Output of a DFT surrogate for known or invented materials

With ML-r²SCAN+rVV10, we obtain for trigonal SnSF2 (space group P3m1, #156) a mh* of 2.5 m₀.